Estimates, from a fitted model

entry: Sc<sub>2</sub>In<sub>6</sub>Ga | ML-estimated rigidity modulus | 22.6 GPa

Cd0.5Mg1.5Sn -> ML-estimated shear modulus μ: 23.0 GPa

props['Rh<sub>19</sub>Ge<sub>12</sub>']['ML-estimated rigidity'] = '59 GPa'